Approximate values from a learned model for materials that may not exist (not simulated directly)

ML-r2SCAN+rVV10 gives Cd(0001) on VB(111) (CrB structure) (remark: this method failed a lab check) a work of separation (WoS) of 1.92 J m⁻².
ML-r2SCAN meta-GGA gives Ca$_2$Zn$_3$Pt$_2$ in C2/m a plasma frequency ω$_p$ of 4.67 eV.
ML-HSE06 hybrid DFT predicts that amorphous Si69Sr31 oxide (remark: a learned potential made the glass) has a predicted E$_g$ including tail states of 5.39 eV.
ML-r2SCAN meta-GGA gives Pd alloyed with N (T = 500 K) a free energy of solute segregation to grain boundaries of -0.39 eV.